Properties predicted by machine learning (not simulated directly):

ML-r2SCAN gives Be₂SnSe₄ (No. 121) a hole Frohlich coupling of 0.63.
ML-r2SCAN gives scheelite-type CaZnF₄ a vibrational free energy (100 K) of 44.3 meV/atom.
ML-r2SCAN predicts that Sr₃Pd₂Zn₄ (No. 12) has a universal anisotropy index of 0.46.
ML-r²SCAN+rVV10 and r²SCAN predicts that ordered CdTe₀.₂₅S₀.₇₅ (No. 25) has a hole Frohlich coupling of 0.97.
ML-r2SCAN predicts that Zr₂Ir₃AlGe (No. 160) has an electron mass (along c) of 0.77 m_e.
ML-HSE06 gives C₁₀H₇Br₂NO₂ (No. 2) a predicted band gap with spin-orbit coupling of 3.37 eV.
ML-r²SCAN shifted to the HSE06 gap predicts that Na₂CaGe₂S₆ (No. 1) has a Abbe number of 17.2.
ML-r²SCAN+U predicts that Sr5Ti9CoReO18 (C2) has a hydrostatic bulk modulus of 134 GPa.
ML-r2SCAN gives a neutral Fe vacancy (V(Fe)) in Fe₅Ga (No. 65) (Fe-rich) a change of net moment of -2.31 μB.
ML-r²SCAN+rVV10 gives MoSb₂O₄(TeO₃)₂ (No. 15) a magnetisation of 0.009 T.
ML-r2SCAN predicts that Ca₂In₃PtSb₄ (No. 115) has a states at Fermi level of 0.278 per eV per atom.
ML-r2SCAN predicts that ScTi₂IrPt (No. 121) has a hydrostatic bulk modulus of 168 GPa.
ML-r2SCAN gives Pt₆SbGa₂ (No. 12) an absorption of a small sphere in water (700 to 1350 nm) of 4.62 μm²/μm³.
ML-r²SCAN+U shifted to the HSE06 gap gives BaLuInO₄ (No. 62) a refractive index at long wavelengths of 1.99.
ML-r²SCAN+rVV10 and r²SCAN predicts that AgCd₂InS₄ (No. 8) has a largest longitudinal g of 126 mV m/N.
ML-r2SCAN predicts that Sc6FeAg2 (Amm2) has a colour CIELAB (L*) of 75.7.
ML-r2SCAN gives Al₄Cu₃Ge₂SbW₂ (No. 1) a cohesive energy of 4.44 eV/atom.
ML-r²SCAN shifted to the HSE06 gap gives β-zirconium(IV) molybdate a predicted onset above band gap of 0.201 eV.
ML-r²SCAN+rVV10 gives La₃SbAsN (No. 11) a predicted least direct gap with spin-orbit coupling of 0.17 eV.
ML-r2SCAN predicts that Tb₃GaO₆ (No. 36) has a Debye temperature of the mean phonon frequency of 624 K.
ML-r2SCAN predicts that Cs₂Na₆TiO₆ (No. 1) has a highest phonon frequency of 718 cm-1.
ML-r²SCAN+rVV10 predicts that Bi₇Si (No. 59) has a resistivity times mean free path along best axis of 20.7 ×10⁻¹⁶ Ω m².
ML-r²SCAN+rVV10 gives a Ni(111)/V-ended cubic perovskite-structured SrVO₃(001) stack a spacing of 1.90 Å.
ML-r2SCAN predicts that Ba₂Fe₄NP₃ (No. 38) has an elastic constant (C13) of 40 GPa.